Output of a DFT surrogate for known or invented materials (not calculations):

## SrCuH4NF3 (P21)
ML-r2SCAN results
r2SCAN gap without SOC: 1.7 eV

## Ho₂CI₂ (No. 164)
ML-r2SCAN results
remark: 4f levels left out
r2SCAN gap without SOC: 0.6 eV

## cobalt aluminum sulfide (CoAlS₃) (No. 36)
ML-r2SCAN results
r2SCAN gap without SOC: 1.0 eV

## cesium copper cobalt selenide (CsCuCoSe₂) (No. 67)
ML-r2SCAN results
r2SCAN gap without SOC: 0.7 eV

## Lu₄TaVNiO₁₂ (No. 38)
ML-r2SCAN results
r2SCAN gap without SOC: 1.5 eV

## tarbuttite (zinc hydroxyphosphate)
ML-r2SCAN results
r2SCAN gap without SOC: 4.0 eV

## CaLaPTe (R3m)
ML-r2SCAN results
r2SCAN gap without SOC: 1.1 eV

## lithium silver cadmium bromide (LiAgCd₂Br₆) (No. 148)
ML-r2SCAN results
r2SCAN gap without SOC: 2.6 eV

## strontium silver oxide (SrAg₂O₂) (No. 141)
ML-r2SCAN results
r2SCAN gap without SOC: 2.1 eV

## Ba₂CaWO₆ (barium calcium tungstate) (No. 148)
ML-r2SCAN results
r2SCAN gap without SOC: 3.3 eV

## actinium beryllium oxide (Ac₂Be₂O₅) (No. 15)
ML-r2SCAN results
r2SCAN gap without SOC: 4.9 eV

## NaYSiO₄ (sodium yttrium orthosilicate) (No. 11)
ML-r2SCAN results
r2SCAN gap without SOC: 5.4 eV

## lithium titanium selenide (Li₂TiSe₃) (No. 12)
ML-r2SCAN results
r2SCAN gap without SOC: 0.8 eV

## gallium titanium tin oxide (Ga₂Ti₂Sn₂O₉) (No. 55)
ML-r2SCAN results
r2SCAN gap without SOC: 1.9 eV

## C₄H₈Cl₃NO (No. 9)
ML-r2SCAN results
r2SCAN gap without SOC: 4.7 eV

## Sr₂ZnO₂(SO₄) (No. 4)
ML-r2SCAN results
r2SCAN gap without SOC: 3.8 eV

## Sr₃B₂P₄ (No. 15)
ML-r2SCAN results
r2SCAN gap without SOC: 1.5 eV

## Si₂₄H₂₈N₂O₆ (No. 2)
ML-r2SCAN results
r2SCAN gap without SOC: 2.4 eV

## RbHfAsSe (No. 11)
ML-r2SCAN results
r2SCAN gap without SOC: 0.5 eV

## hafnium tin sulfide (HfSnS₄) (No. 12)
ML-r2SCAN results
r2SCAN gap without SOC: 0.6 eV

## Cs2CaTa2O7 (Cmcm)
ML-r2SCAN results
r2SCAN gap without SOC: 2.9 eV

## CaAl₄SiN₆ (No. 4)
ML-r2SCAN results
r2SCAN gap without SOC: 4.1 eV

## ordered Tl₂Zn₀.₇₅Cd₀.₂₅Te (No. 147)
ML-r2SCAN results
r2SCAN gap without SOC: 0.3 eV

## CsPaOSe2 (P21/m)
ML-r2SCAN results
r2SCAN gap without SOC: 2.3 eV

## PaIBr₃ (No. 12)
ML-r2SCAN results
r2SCAN gap without SOC: 1.0 eV

## Li₂Ga₃SbO₈ (No. 166)
ML-r2SCAN results
r2SCAN gap without SOC: 3.7 eV

## BiMg2O2(VO4) (Pnma)
ML-r2SCAN results
r2SCAN gap without SOC: 3.7 eV

## cadmium magnesium tungsten oxide (Cd₂MgWO₆) (No. 225)
ML-r2SCAN results
r2SCAN gap without SOC: 2.9 eV

## Pb₃TeO₄I₂ (No. 38)
ML-r2SCAN results
r2SCAN gap without SOC: 2.3 eV

## C5H8AgClN2 (C2/c)
ML-r2SCAN results
r2SCAN gap without SOC: 3.2 eV

## actinium palladium thorium telluride (Ac₄Pd₂ThTe₈) (No. 82)
ML-r2SCAN results
r2SCAN gap without SOC: 1.1 eV

## Na₂Li₄U₃O₆F₁₂ (No. 4)
ML-r2SCAN results
r2SCAN gap without SOC: 2.7 eV